Ag$_2$CuVO$_4$ (P2/m) by ML-r2SCAN → hydrostatic bulk modulus 127 GPa
SrY7In4Ru4 (P-3m1) by ML-r2SCAN → hydrostatic bulk modulus 68 GPa
RhIrZn$_2$ (Fm$\bar{3}$m) by ML-r2SCAN → hydrostatic bulk modulus 214 GPa
In$_2$Ga$_4$Te$_7$ (C2/m) by ML-r²SCAN+rVV10 → hydrostatic bulk modulus 22 GPa
Cs$_2$Ba$_2$Mg$_2$Te$_4$S$_3$ (P$\bar{1}$) by ML-r²SCAN+rVV10 → hydrostatic bulk modulus 24 GPa
Sc3TiMnP5 (R3m) by ML-r2SCAN → hydrostatic bulk modulus 100 GPa
zirconium tin carbide (P6$_3$/mmc) by ML-r2SCAN → hydrostatic bulk modulus 136 GPa
Zn$_2$Cu$_3$SiIr$_2$ (Pmm2) by ML-r2SCAN → hydrostatic bulk modulus 191 GPa